Machine-learning estimates, not calculations

Task: estimate the ML-r²SCAN+rVV10 result for P63/mmc MnAs(10-10) on Fm-3m SrO(100) (remark: this method failed a lab check: work of separation).
Answer: work of separation 0.63 J/m²